Values estimated by a neural network for known or invented materials (not simulated directly).

amorphous Hf0.9Pb0.1O2 in contact with SiGe3
functional: ML-r2SCAN with hybrid band edges
remark: a learned potential made the glass; this method failed a lab check
conduction band offset (barrier for electrons): 2.00 eV

amorphous Si0.5Ta0.5O1.93N0.21 in contact with gallium nitride
functional: ML-r2SCAN with hybrid band edges
remark: a learned potential made the glass; this method failed a lab check
conduction band offset (barrier for electrons): 1.71 eV

amorphous Sr0.6La0.4O1.2 on InAlAs2
functional: ML-r2SCAN with hybrid band edges
remark: a learned potential made the glass; this method failed a lab check
conduction band offset (barrier for electrons): 1.31 eV

amorphous Al0.9Nd0.1O1.09N0.27 on InGaAs2
functional: ML-r2SCAN with hybrid band edges
remark: a learned potential made the glass; this method failed a lab check; 4f levels left out
conduction band offset (barrier for electrons): 2.75 eV

amorphous Al0.6P0.4O1.9 in contact with 4H-SiC
functional: ML-r2SCAN with hybrid band edges
remark: a learned potential made the glass; this method failed a lab check
conduction band offset (barrier for electrons): 2.56 eV

amorphous barium zirconate in contact with monolayer molybdenum disulfide
functional: ML-r2SCAN with hybrid band edges
remark: a learned potential made the glass; this method failed a lab check
conduction band offset (barrier for electrons): 3.44 eV

amorphous Al0.7Hf0.3N1.1 in contact with 4H-SiC
functional: ML-r2SCAN with hybrid band edges
remark: a learned potential made the glass; this method failed a lab check
conduction band offset (barrier for electrons): 0.03 eV

amorphous Hf0.8Ga0.2O1.9 in contact with monolayer molybdenum disulfide
functional: ML-r2SCAN with hybrid band edges
remark: a learned potential made the glass; this method failed a lab check
conduction band offset (barrier for electrons): 2.09 eV

amorphous La0.5Mg0.5Te0.91N0.23 in contact with gallium nitride
functional: ML-r2SCAN with hybrid band edges
remark: a learned potential made the glass; this method failed a lab check
conduction band offset (barrier for electrons): 0.88 eV

amorphous Al0.6Ba0.4O1.3 on GaN
functional: ML-r2SCAN with hybrid band edges
remark: a learned potential made the glass; this method failed a lab check
conduction band offset (barrier for electrons): 2.01 eV

amorphous Mg0.6Al0.4O1.2 in contact with gallium phosphide
functional: ML-r2SCAN with hybrid band edges
remark: a learned potential made the glass; this method failed a lab check
conduction band offset (barrier for electrons): 1.32 eV

amorphous Zr0.7Ti0.3O2 in contact with 4H-SiC
functional: ML-r2SCAN with hybrid band edges
remark: a learned potential made the glass; this method failed a lab check
conduction band offset (barrier for electrons): -0.04 eV

amorphous HfMgO3 in contact with monolayer tungsten diselenide
functional: ML-r2SCAN with hybrid band edges
remark: a learned potential made the glass; this method failed a lab check
conduction band offset (barrier for electrons): 2.24 eV

amorphous Ti0.8Si0.2O1.45N0.36 in contact with germanium
functional: ML-r2SCAN with hybrid band edges
remark: a learned potential made the glass; this method failed a lab check
conduction band offset (barrier for electrons): 1.15 eV

amorphous Si0.8Al0.2O1.63N0.18 in contact with InGaAs2
functional: ML-r2SCAN with hybrid band edges
remark: a learned potential made the glass; this method failed a lab check
conduction band offset (barrier for electrons): 4.42 eV

amorphous Ta0.6Al0.4O2.1 in contact with monolayer tungsten diselenide
functional: ML-r2SCAN with hybrid band edges
remark: a learned potential made the glass; this method failed a lab check
conduction band offset (barrier for electrons): 0.65 eV

amorphous Hf0.9Si0.1S2 in contact with germanium
functional: ML-r2SCAN with hybrid band edges
remark: a learned potential made the glass; this method failed a lab check
conduction band offset (barrier for electrons): 1.60 eV

amorphous Nb0.7Hf0.3O2.35 in contact with silicon
functional: ML-r2SCAN with hybrid band edges
remark: a learned potential made the glass; this method failed a lab check
conduction band offset (barrier for electrons): 0.34 eV

amorphous La0.9Be0.1O1.45 in contact with AlGaAs2
functional: ML-r2SCAN with hybrid band edges
remark: a learned potential made the glass; this method failed a lab check
conduction band offset (barrier for electrons): 1.37 eV

amorphous Nb0.9Mg0.1O2.35 on GaN
functional: ML-r2SCAN with hybrid band edges
remark: a learned potential made the glass; this method failed a lab check
conduction band offset (barrier for electrons): 0.85 eV

amorphous La0.7Ti0.3O1.65 on GaN
functional: ML-r2SCAN with hybrid band edges
remark: a learned potential made the glass; this method failed a lab check
conduction band offset (barrier for electrons): 1.73 eV

amorphous Ta1O1.82N0.45 on 4H-SiC
functional: ML-r2SCAN with hybrid band edges
remark: a learned potential made the glass; this method failed a lab check
conduction band offset (barrier for electrons): -0.08 eV

amorphous Zn0.6Y0.4O0.73N0.31 in contact with 4H-SiC
functional: ML-r2SCAN with hybrid band edges
remark: a learned potential made the glass; this method failed a lab check
conduction band offset (barrier for electrons): -1.21 eV

amorphous Zr0.9V0.1O1.76N0.2 in contact with 4H-SiC
functional: ML-r2SCAN with hybrid band edges
remark: a learned potential made the glass; this method failed a lab check
conduction band offset (barrier for electrons): -0.12 eV

amorphous Sc0.6Ho0.4O1.5 in contact with gallium nitride
functional: ML-r2SCAN with hybrid band edges
remark: a learned potential made the glass; this method failed a lab check; 4f levels left out
conduction band offset (barrier for electrons): 1.58 eV

amorphous Pr0.9Lu0.1O1.5 on monolayer MoS2
functional: ML-r2SCAN with hybrid band edges
remark: a learned potential made the glass; this method failed a lab check; 4f levels left out
conduction band offset (barrier for electrons): 3.52 eV

amorphous Al0.8Mg0.2O1.4 on InGaAs2
functional: ML-r2SCAN with hybrid band edges
remark: a learned potential made the glass; this method failed a lab check
conduction band offset (barrier for electrons): 2.94 eV

amorphous Sc0.7Zr0.3O1.65 in contact with 4H-SiC
functional: ML-r2SCAN with hybrid band edges
remark: a learned potential made the glass; this method failed a lab check
conduction band offset (barrier for electrons): 0.48 eV

amorphous Ta0.6Si0.4O2.3 in contact with monolayer molybdenum diselenide
functional: ML-r2SCAN with hybrid band edges
remark: a learned potential made the glass; this method failed a lab check
conduction band offset (barrier for electrons): 0.84 eV

amorphous Tm2Ba2O5 in contact with 4H-SiC
functional: ML-r2SCAN with hybrid band edges
remark: a learned potential made the glass; this method failed a lab check; 4f levels left out
conduction band offset (barrier for electrons): -0.18 eV

amorphous Ru0.9Ca0.1O1.9 in contact with 4H-SiC
functional: ML-r2SCAN with hybrid band edges
remark: a learned potential made the glass; this method failed a lab check
conduction band offset (barrier for electrons): -0.32 eV

amorphous Al0.8Hf0.2Se1.37N0.15 in contact with 4H-SiC
functional: ML-r2SCAN with hybrid band edges
remark: a learned potential made the glass; this method failed a lab check
conduction band offset (barrier for electrons): 0.63 eV